compound	symmetry	case	method	lattice part of the thermal conductivity along c [W/mK]
ScYO₃	Pnma	at 300 K	ML-r2SCAN+rVV10	4
SrB₅O₇F₃	Cmc2₁	at 300 K	ML-r2SCAN meta-GGA	1.6